Estimates for ideal, clean interfaces

ML-r²SCAN+rVV10 predicts that Fm-3m GeTe(110) on F-43m ZnS(110) has an ideal work of separation (W_sep) of 0.3 J m⁻². ML-r²SCAN+rVV10 gives a film of YCu5(0001) [P6/mmm] on LaMg(111) [Pm-3m] an ideal work of separation (W_sep) of 2.54 J m⁻². ML-r²SCAN+rVV10 predicts that I-42d AgGaS2(110) on Fm-3m Na2O(111) has an ideal work of separation (W_sep) of 0.35 J m⁻². ML-r²SCAN+rVV10 gives Fm-3m Co(100) on I-4 Cu2ZnSnS4(100) (remark: this method failed a lab check: work of separation) an ideal work of separation (W_sep) of 2.2 J m⁻². ML-r²SCAN+rVV10 predicts that Imm2 Cu2SnTe3(101) on Fd-3m C(111) (remark: this method failed a lab check: work of separation) has an ideal work of separation (W_sep) of 2.31 J m⁻². ML-r²SCAN+rVV10 predicts that a film of manganese phosphorus trisulfide (001) [C2/m] on boron subphosphide (01-12) [R-3m] has an ideal work of separation (W_sep) of 1.06 J m⁻². ML-r²SCAN+rVV10 gives a film of aluminum diboride (0001) [P6/mmm] on nickel nitride (0001) [P6322] an ideal work of separation (W_sep) of 4.69 J m⁻². ML-r²SCAN+rVV10 predicts that Pm-3m PdCu3(111) on I-42m V3S(101) has an ideal work of separation (W_sep) of 3.16 J m⁻². ML-r²SCAN+rVV10 predicts that P63/mmc Ti2GaN(0001) on I4/mmm Ba3In2O6(001) (remark: this method failed a lab check: work of separation) has an ideal work of separation (W_sep) of 2.89 J m⁻². ML-r²SCAN+rVV10 gives a film of gadolinium antimonide (100) [Fm-3m] on LiPd(10-10) [P-6m2] an ideal work of separation (W_sep) of 2.3 J m⁻². ML-r²SCAN+rVV10 predicts that R-3m Bi(0001) on Pnma InSbS3(001) (remark: this method failed a lab check: work of separation) has an ideal work of separation (W_sep) of 0.31 J m⁻². ML-r²SCAN+rVV10 predicts that P3121 BeF2(10-10) on P41212 TeO2(100) has an ideal work of separation (W_sep) of 0.73 J m⁻². ML-r²SCAN+rVV10 gives a film of germanium monosulfide (001) [Pnma] on strontium fluoride (110) [Fm-3m] an ideal work of separation (W_sep) of 0.24 J m⁻². ML-r²SCAN+rVV10 predicts that a film of Ni3Sn4(001) [C2/m] on SrTiN2(001) [P4/nmm] (remark: this method failed a lab check: work of separation) has an ideal work of separation (W_sep) of 0.9 J m⁻². ML-r²SCAN+rVV10 gives a film of dinickel silicide (101) [Pnma] on RbNdSe2(0001) [R-3m] (remark: this method failed a lab check: work of separation) an ideal work of separation (W_sep) of 0.5 J m⁻². ML-r²SCAN+rVV10 gives a film of Pd3Sn(111) [Pm-3m] on tin(101) [I41/amd] an ideal work of separation (W_sep) of 2.14 J m⁻². ML-r²SCAN+rVV10 predicts that a film of Ti3Ge(110) [I-4] on Co2FeGa(111) [Fm-3m] has an ideal work of separation (W_sep) of 4.35 J m⁻². ML-r²SCAN+rVV10 gives a film of rhodium(111) [Fm-3m] on yttrium diboride (10-11) [P6/mmm] an ideal work of separation (W_sep) of 4.2 J m⁻². ML-r²SCAN+rVV10 predicts that a film of BaNb4O6(001) [P4/mmm] on iridium(100) [Fm-3m] has an ideal work of separation (W_sep) of 2.65 J m⁻². ML-r²SCAN+rVV10 gives a film of hafnium(10-11) [P63/mmc] on calcium fluoride (110) [Fm-3m] (remark: this method failed a lab check: work of separation) an ideal work of separation (W_sep) of 0.97 J m⁻². ML-r²SCAN+rVV10 predicts that a film of platinum monogermanide (001) [Pnma] on chromium tetraboride (101) [Pnnm] has an ideal work of separation (W_sep) of 2.41 J m⁻². ML-r²SCAN+rVV10 predicts that Pm-3m MgAg(111) on Fm-3m ThN(111) has an ideal work of separation (W_sep) of 2.16 J m⁻². ML-r²SCAN+rVV10 predicts that Pnma Cr3C2(100) on Pm-3m HfIr3(100) has an ideal work of separation (W_sep) of 5.92 J m⁻². ML-r²SCAN+rVV10 gives C2/m MnPS3(001) on R-3m GaGeTe(0001) an ideal work of separation (W_sep) of 0.22 J m⁻².